Q: What does ML-r2SCAN give for the (01-18) surface of Cr3TaS8 [R-3m]?
A: The surface energy is 0.36 J/m2.

Task: estimate the ML-r2SCAN result for C10H11N3O5 [P-1] (remark: without LO-TO splitting).
Answer: highest Γ-point phonon frequency 3336 cm⁻¹

Task: estimate the ML-r2SCAN result for lutetium orthoniobate [C2/c] (evaluated at temperature T = 300 K).
Answer: phonon thermal conductivity of the isotopically pure crystal 4.8 W/(m·K)

Q: What does ML-r2SCAN give for the (111) surface of VWFe2 [P4/mmm]?
A: The surface energy is 2.76 J/m2.